# Surrogate-model predictions for known or invented materials

Crystal	Method	Remark	Gate threshold voltage shift [V]
amorphous SiO2–HfO2 dielectric stack incorporating a layer of Al–Mo–O with cation fractions of 75% Al and 25% Mo	ML-r2SCAN	a learned potential made the glass; this method failed a lab check; the HfO2 is largely crystalline	0.13
amorphous SiO2–HfO2 dielectric stack incorporating a layer of U–B–O with cation fractions of 75% U and 25% B	ML-r2SCAN	a learned potential made the glass; this method failed a lab check; the HfO2 is largely crystalline	-0.28
amorphous SiO2/HfO2 with an oxide layer of 75% U and 25% Ta	ML-r2SCAN	a learned potential made the glass; this method failed a lab check; the HfO2 is largely crystalline	-0.26
amorphous SiO2–HfO2 dielectric stack incorporating a layer of Ga–Tc–O with cation fractions of 75% Ga and 25% Tc	ML-r2SCAN	a learned potential made the glass; this method failed a lab check; the HfO2 is largely crystalline	0.02
amorphous SiO2–HfO2 dielectric stack incorporating a layer of La–Eu–O with cation fractions of 75% La and 25% Eu	ML-r2SCAN	a learned potential made the glass; this method failed a lab check; the HfO2 is largely crystalline	-0.60
amorphous SiO2/HfO2 with an oxide layer of 50% Na and 50% Pm	ML-r2SCAN	a learned potential made the glass; this method failed a lab check; the HfO2 is largely crystalline	-1.14
amorphous SiO2–HfO2 dielectric stack incorporating a layer of Al–Ge–O with cation fractions of 75% Al and 25% Ge	ML-r2SCAN	a learned potential made the glass; this method failed a lab check; the HfO2 is largely crystalline	0.18
amorphous SiO2–HfO2 dielectric stack incorporating a layer of In–V–O with cation fractions of 50% In and 50% V	ML-r2SCAN	a learned potential made the glass; this method failed a lab check; the HfO2 is largely crystalline	-0.14